Surrogate-model predictions

The Ti$_\text{Zr}$–V$_\text{Zr}$ complex in zircon-type ZrSiO$_4$ was studied in estimated DFT-HSE06 (remark: shallow levels aren't counted), where its (2-/0) thermodynamic transition level above the valence band edge equals 1.58 eV.
Within ML-predicted DFT-HSE06, the Hf$_\text{In}$–N$_\text{P}$ complex in zinc-blende InP [F$\bar{4}$3m] is found to have a binding energy E$_b$ (Fermi energy at the valence band edge, positive = bound) of 0.05 eV.
Within surrogate DFT-r2SCAN, Mn migration by the interstitial mechanism in LiTaO3 [R3c] (rhombohedral, charge +1) is found to have a migration barrier of 1.15 eV.
The Ba$_\text{Hf}$–Ni$_\text{Hf}$ complex in baddeleyite-type HfO$_2$ was studied in ML-predicted DFT-HSE06, where its binding energy E$_b$ (Fermi energy at mid-gap, positive = bound) equals -0.14 eV.
Within ML-predicted DFT-HSE06, the Mg$_\text{Al}$–Nb$_\text{Al}$ complex in zinc-blende AlAs is found to have a binding energy E$_b$ ((Mg$_\text{Al}$–Nb$_\text{Al}$)$^{0}$ formed from Mg$_\text{Al}^{-}$ + Nb$_\text{Al}^{+}$, positive = bound) of 0.41 eV.
Within ML-estimated DFT-HSE06, Al diffusing interstitially in cubic ZnSe [F$\bar{4}$3m] (zinc-blende, q=-1) is found to have a migration barrier of 1.01 eV.
Within surrogate DFT-HSE06, Ru on Si's site next to interstitial F in zinc-blende SiGe [F-43m] (an ordered alloy) is found to have a binding energy E$_b$ ((Ru$_\text{Si}$–F$_\text{i}$)$^{0}$ formed from Ru$_\text{Si}^{+}$ + F$_\text{i}^{-}$, positive = bound) of 0.66 eV.
Within ML-DFT-HSE06, the La$_\text{Zr}$–Se$_\text{O}$ complex in monoclinic ZrO$_2$ [P2$_1$/c] is found to have a binding energy E$_b$ ((La$_\text{Zr}$–Se$_\text{O}$)$^{3+}$ formed from La$_\text{Zr}^{-}$ + Se$_\text{O}^{4+}$, positive = bound) of 1.26 eV.
Within ML-estimated DFT-HSE06, the Sc$_\text{Be}$–Zn$_\text{Be}$ complex in bromellite (BeO) is found to have a binding energy E$_b$ ((Sc$_\text{Be}$–Zn$_\text{Be}$)$^{2+}$ formed from Sc$_\text{Be}^{+}$ + Zn$_\text{Be}^{+}$, positive = bound) of -0.52 eV.
Within estimated DFT-HSE06, the Mn$_\text{Si}$–S$_\text{Si}$ complex in diamond cubic Si (remark: shallow levels aren't counted) is found to have a (0/+) thermodynamic transition level above the valence band edge of 0.97 eV.
Within ML-DFT-HSE06, the B$_\text{Ga}$–V$_\text{Ga}$ complex in β-Ga$_2$O$_3$ [C2/m] is found to have a binding energy E$_b$ ((B$_\text{Ga}$–V$_\text{Ga}$)$^{2-}$ formed from B$_\text{Ga}^{0}$ + V$_\text{Ga}^{2-}$, positive = bound) of 0.48 eV.
Within surrogate DFT-HSE06, the O$_\text{Si}$–N$_\text{i}$ complex in 4H-SiC is found to have a binding energy E$_b$ ((O$_\text{Si}$–N$_\text{i}$)$^{+}$ formed from O$_\text{Si}^{+}$ + N$_\text{i}^{0}$, positive = bound) of 2.85 eV.
Vacancy-mediated Se diffusion on the O sublattice in rhombohedral Al$_2$O$_3$ [R$\bar{3}$c] (corundum, q=+2) was studied in ML-DFT-r2SCAN, where its migration barrier equals 2.76 eV.
The Fe$_\text{In}$–Na$_\text{Ga}$ complex in CuAu-I ordered InGaAs$_2$ [P$\bar{4}$m2] (alloy with ordered site occupancy) was studied in ML-predicted DFT-HSE06, where its binding energy E$_b$ (Fermi energy at mid-gap, positive = bound) equals 0.19 eV.
Within ML-estimated DFT-HSE06, the Ga$_\text{Mo}$–Si$_\text{Mo}$ complex in 2H-MoS$_2$ [P6$_3$/mmc] (remark: shallow levels aren't counted) is found to have a (3-/2-) thermodynamic transition level below the conduction band edge of 0.53 eV.
Within ML-DFT-HSE06, the Mg$_\text{Ga}$–Si$_\text{N}$ complex in hexagonal GaN (remark: shallow levels aren't counted) is found to have a (5+/6+) thermodynamic transition level above the valence band edge of 0.16 eV.